P21/c Ba3As14(011) on P63/m Si3N4(11-20) by ML-r2SCAN+rVV10 with HSE06 band edges → VBO (Ba3As14 relative to Si3N4) 1.4 eV
P2/c InTaO4(010) on R-3 BaSnF6(01-12) by ML-r2SCAN+rVV10 with HSE06 band edges → VBO (InTaO4 relative to BaSnF6) 2.9 eV
Fd-3m MgAl2O4(100) on R-3c LaAlO3(01-12) by ML-r2SCAN+rVV10 with HSE06 band edges → VBO (MgAl2O4 relative to LaAlO3) -1.6 eV
AlInN2 (100) [wurtzite (11-20)]/MgMoN2 (10-12) junction by ML-r2SCAN+rVV10 with HSE06 band edges → VBO (AlInN2 relative to MgMoN2) -2.0 eV
Fm-3m SrO(100) on Fd-3m La2Sn2O7(100) by ML-r2SCAN+rVV10 with HSE06 band edges → VBO (SrO relative to La2Sn2O7) 0.5 eV
BaSiO3 (001)/Sr2Si (001) junction by ML-r2SCAN+rVV10 with HSE06 band edges → VBO (BaSiO3 relative to Sr2Si) -4.9 eV
BaO (100)/hexagonal MoTe2 (0001) junction by ML-r2SCAN+rVV10 with HSE06 band edges → VBO (BaO relative to MoTe2) 0.1 eV
BeTe (110)/Ba2TiO4 (10-1) junction by ML-r2SCAN+rVV10 with HSE06 band edges → VBO (BeTe relative to Ba2TiO4) 3.0 eV
WO3 (001)/CuBS2 (103) junction by ML-r2SCAN+rVV10 with HSE06 band edges → VBO (WO3 relative to CuBS2) -1.8 eV
AuI (001)/tetragonal BaTiO3 (110) junction by ML-r2SCAN+rVV10 with HSE06 band edges → VBO (AuI relative to BaTiO3) 1.7 eV
F-43m InP(110) on Pnnm FeSe2(001), fit 3 by ML-r2SCAN+rVV10 with HSE06 band edges → VBO (InP relative to FeSe2) -0.2 eV
RbSmO2 (10-14)/hexagonal MoS2 (0001) junction by ML-r2SCAN+rVV10 with HSE06 band edges (remark: 4f levels left out) → VBO (RbSmO2 relative to MoS2) 0.1 eV